According to ML-r²SCAN, amorphous 97SiO2–3CaO (mol%) (remark: a learned potential made the glass) has a static relative permittivity of 4.07. According to ML-r²SCAN, amorphous Ge16S72Se12 (remark: a learned potential made the glass) has a static relative permittivity of 5.38. At the ML-r²SCAN level, amorphous In52Ni48 oxide (remark: a learned potential made the glass) shows a static relative permittivity of 15.0. According to ML-r²SCAN, amorphous Fe68Mg26Mo6 oxide (remark: a learned potential made the glass) has a static relative permittivity of 14.3. According to ML-r²SCAN, a-P4S39Se57 (remark: a learned potential made the glass) has a static relative permittivity of 6.45. At the ML-r²SCAN level, amorphous 24.1Nb2O5–46.8TeO2–17.7Ta2O5–11.3TiO2 (mol%) (remark: a learned potential made the glass) shows a static relative permittivity of 23.2. At the ML-r²SCAN level, amorphous Co50Ge30Ta20 oxide (remark: a learned potential made the glass) shows a static relative permittivity of 11.9. At the ML-r²SCAN level, amorphous Se54Nb33Pb13 oxide (remark: a learned potential made the glass) shows a static relative permittivity of 16.6. According to ML-r²SCAN, amorphous 71.2HfO2–18.8TiO2–4.7Al2O3–5.2SiO2 (mol%) (remark: a learned potential made the glass) has a static relative permittivity of 18.5. According to ML-r²SCAN, a-YON0.333 (remark: a learned potential made the glass) has a static relative permittivity of 19.9. According to ML-r²SCAN, a-Ge49Se26S25 (remark: a learned potential made the glass) has a static relative permittivity of 18.6. At the ML-r²SCAN level, amorphous P8Se76S16 (remark: a learned potential made the glass) shows a static relative permittivity of 7.9. At the ML-r²SCAN level, a-Si21C56B23 (2.019 g/cm3) (remark: a learned potential made the glass) shows a static relative permittivity of 11.4. At the ML-r²SCAN level, amorphous 85.4SiO2–8.1Ga2O3–6.5SnO2 (mol%) (remark: a learned potential made the glass) shows a static relative permittivity of 4.76. At the ML-r²SCAN level, a-B0.61Ti0.39O0.883N0.541 (remark: a learned potential made the glass) shows a static relative permittivity of 12.7. At the ML-r²SCAN level, a-Ge31Sb37Te26S6 (remark: a learned potential made the glass) shows a static relative permittivity of 36.4. At the ML-r²SCAN level, a-Al0.9Zr0.1O1.033N0.344 (remark: a learned potential made the glass) shows a static relative permittivity of 10.6. At the ML-r²SCAN level, amorphous 56.6Ta2O5–23ZrO2–10.6Bi2O3–9.7La2O3 (mol%) (remark: a learned potential made the glass) shows a static relative permittivity of 21.3. At the ML-r²SCAN level, amorphous 68.1SiO2–17.8PbO–9.4TiO2–4.7B2O3 (mol%) (remark: a learned potential made the glass) shows a static relative permittivity of 6.66. According to ML-r²SCAN, amorphous 62.2SnO2–22In2O3–15.9MgO (mol%) (remark: a learned potential made the glass) has a static relative permittivity of 14.9. At the ML-r²SCAN level, amorphous 58TiO2–42ZrO2 (mol%) (remark: a learned potential made the glass) shows a static relative permittivity of 27.6. According to ML-r²SCAN, amorphous 78.8GeO2–21.2Ta2O5 (mol%) (remark: a learned potential made the glass) has a static relative permittivity of 9.6. According to ML-r²SCAN, a-Si0.58Ga0.42O1.172N0.412 (remark: a learned potential made the glass) has a static relative permittivity of 7.7. According to ML-r²SCAN, amorphous 80.2SiO2–10.2Al2O3–9.6Y2O3 (mol%) (remark: a learned potential made the glass) has a static relative permittivity of 6.22. According to ML-r²SCAN, amorphous N71Mg23Zr6 oxynitride with 5% N (remark: a learned potential made the glass) has a static relative permittivity of 7.6. At the ML-r²SCAN level, a-Ge50Te23S27 (remark: a learned potential made the glass) shows a static relative permittivity of 24.7. According to ML-r²SCAN, amorphous 71SiO2–29La2O3 (mol%) (remark: a learned potential made the glass) has a static relative permittivity of 12.8. At the ML-r²SCAN level, amorphous 71TiO2–20P2O5–9B2O3 (mol%) (remark: a learned potential made the glass) shows a static relative permittivity of 12.9. At the ML-r²SCAN level, amorphous 70SnO2–22TiO2–8ZrO2 (mol%) (remark: a learned potential made the glass) shows a static relative permittivity of 16.9. According to ML-r²SCAN, amorphous 85.2In2O3–9.3ZnO–5.6SiO2 (mol%) (remark: a learned potential made the glass) has a static relative permittivity of 15.7. According to ML-r²SCAN, amorphous Ta53Zn34Hf13 oxide (remark: a learned potential made the glass) has a static relative permittivity of 17.9. According to ML-r²SCAN, amorphous Zr49Ta37Si14 oxide (remark: a learned potential made the glass) has a static relative permittivity of 17.7.